ScKSi$_2$O$_6$ (C2/c, No. 15), (11$\bar{1}$) surface plane / ML-DFT-r2SCAN / ionization potential: 6.01 eV
ReZr2Cl12 (P-1), (001) surface / ML-r2SCAN+rVV10 / ionization potential: 7.12 eV
WNiSr$_2$S$_6$ (I4/m, No. 87), (101) surface plane / ML-r2SCAN+U / ionization potential: 5.50 eV
Ti$_3$Lu$_2$O$_7$Se$_2$ (Cmc2$_1$, No. 36), (100) surface plane / ML-DFT-r2SCAN / ionization potential: 6.54 eV
Cu$_4$SO$_4$Te (P2$_1$3, No. 198), (100) surface plane / ML-DFT-r2SCAN / ionization potential: 5.57 eV
BiFeCO$_6$Se (R$\bar{3}$, No. 148), (0001) surface plane / ML-r2SCAN+U+rVV10 / ionization potential: 5.94 eV
Ni$_2$SrRaO$_4$ (P4/mmm, No. 123), (102) surface plane / ML-DFT-r2SCAN / ionization potential: 3.46 eV
Zr$_2$HfO$_6$ (P4$_2$/mnm, No. 136), (100) surface plane / ML-DFT-r2SCAN / ionization potential: 7.72 eV
BiLaO3 (Cmc21), (110) surface / ML-r2SCAN+U / ionization potential: 4.87 eV
CsTaV2O8 (P21/m), (10-1) surface / ML-r2SCAN+rVV10 / ionization potential: 7.30 eV
AlGaNa$_2$Te$_4$ (Cmcm, No. 63), (011) surface plane / ML-r2SCAN+rVV10 / ionization potential: 5.22 eV
praseodymium oxide bromide (PrOBr) (P4/nmm, No. 129), (001) surface plane / ML-r2SCAN+rVV10 (remark: 4f levels left out) / ionization potential: 7.46 eV
C$_{28}$H$_{46}$Mn (P$\bar{1}$, No. 2), (010) surface plane / ML-r2SCAN+rVV10 / ionization potential: 3.09 eV
CoK$_4$P$_2$S$_8$ (P$\bar{1}$, No. 2), (113) surface plane / ML-r2SCAN+rVV10 / ionization potential: 4.43 eV
Ba2In(OH)7 (C2/c), (10-1) surface / ML-DFT-r2SCAN / ionization potential: 5.29 eV
MnTiRb$_4$As$_4$Se$_{12}$ (P3m1, No. 156), (11$\bar{2}$0) surface plane / ML-DFT-r2SCAN / ionization potential: 4.55 eV